Approximate values: calculated results with some random noise added.

Density functional theory with approximate r2SCAN with HSE06 band edges puts the n-type Schottky barrier for Zr2Ag on InP(001) (remark: this method failed its lab check) at about 0.6 eV.
For the tetragonal TiAl3(112)/monoclinic Ga2S3(010) interface (remark: this method failed a lab check: a barrier's change between two metals on one substrate), the n-type Schottky barrier expected from approximate r2SCAN+rVV10 with HSE06 band edges is about 1.4 eV.
The n-type Schottky barrier for WIr on Si(110) (remark: this method failed its lab check), according to approximate r2SCAN with HSE06 band edges, is about 0.85 eV.
Our approximate r2SCAN+rVV10 with HSE06 band edges estimate of the n-type Schottky barrier for the cubic Cs(110)/tetragonal Bi2O2Se(103) interface (remark: this method failed a lab check: a barrier's change between two metals on one substrate) is about -0.96 eV.
Method: approximate r2SCAN with HSE06 band edges; property: n-type Schottky barrier; structure: C49-TiSi2 on a Si(110) substrate, with interfacial F (remark: this method failed its lab check); value: 0.3 eV.
For the tetragonal TaO2(100)/cubic Lu2O3(110) interface (remark: this method failed a lab check: a barrier's change between two metals on one substrate), approximate r2SCAN+rVV10 with HSE06 band edges gives the n-type Schottky barrier as 2.17 eV.
This section concerns the tetragonal Zr3Te(110)/tetragonal Ba4Sb2O(001) interface (remark: this method failed a lab check: a barrier's change between two metals on one substrate), whose n-type Schottky barrier in approximate r2SCAN+rVV10 with HSE06 band edges is about 0.03 eV.
For reference, the approximate r2SCAN with HSE06 band edges n-type Schottky barrier for VB on diamond(110) (remark: this method failed its lab check) is about 4.7 eV.
Approximate r2SCAN with HSE06 band edges n-type Schottky barrier for BeCu on a GaN(000-1) substrate (remark: this method failed its lab check): about 1.28 eV.
The approximate r2SCAN with HSE06 band edges number for the n-type Schottky barrier of Zr on an In2AsP(110) substrate (remark: this method failed a lab check: a barrier's change between two contacts on one III–V crystal; this method failed a lab check: a barrier's change between two nitrides or other such compounds on Si or Ge) is about -0.08 eV.
Estimated n-type Schottky barrier for NiAl(110)/Hf-ended orthorhombic perovskite-type SrHfO3(101) (approximate r2SCAN+rVV10 with HSE06 band edges): 2.60 eV.
